Estimated by a model fitted to DFT

1. Pm-3m ThTe(100) on P4/nmm ZrS(001): ML-predicted r2SCAN+rVV10 interface separation energy 1.89 J/m²
2. titanium disilicide (001) (Fddd) deposited on rhombohedral Bi$_2$Te$_2$S (0001): ML-predicted r2SCAN+rVV10 (remark: this method failed a lab check: work of separation) interface separation energy 0.7 J/m²
3. orthorhombic platinum monogermanide (001) deposited on orthorhombic cobalt digermanide (201): ML-predicted r2SCAN+rVV10 interface separation energy 2 J/m²
4. monoclinic Ba$_2$ZnO$_3$ (001) deposited on rhombohedral RbDyO$_2$ (10$\bar{1}$4): ML-predicted r2SCAN+rVV10 interface separation energy 0.82 J/m²
5. chalcopyrite copper indium telluride (110) deposited on orthorhombic rhodium(III) sulfide (010): ML-predicted r2SCAN+rVV10 interface separation energy 1.13 J/m²
6. orthorhombic titanium digermanide (111) deposited on trigonal lanthanum oxysulfide (01$\bar{1}$1): ML-predicted r2SCAN+rVV10 (remark: this method failed a lab check: work of separation) interface separation energy 0.61 J/m²
7. hexagonal zirconium (10$\bar{1}$0) deposited on fcc rhodium (100): ML-predicted r2SCAN+rVV10 interface separation energy 5.9 J/m²
8. hexagonal tungsten carbide (10$\bar{1}$0) deposited on tetragonal magnesium fluoride (110): ML-predicted r2SCAN+rVV10 (remark: this method failed a lab check: work of separation) interface separation energy 0.58 J/m²
9. L12 VIr$_3$ (100) deposited on L12 ThRh$_3$ (100): ML-predicted r2SCAN+rVV10 interface separation energy 6.08 J/m²
10. L12 NbIr$_3$ (100) deposited on tetragonal CZTSe (100): ML-predicted r2SCAN+rVV10 (remark: this method failed a lab check: work of separation) interface separation energy 3.15 J/m²
11. cubic zinc selenide (111)A deposited on tetragonal barium trisulfide (100): ML-predicted r2SCAN+rVV10 interface separation energy 0.71 J/m²
12. Fm-3m Cu(100) on Pm-3m LaCd(110): ML-predicted r2SCAN+rVV10 interface separation energy 2.42 J/m²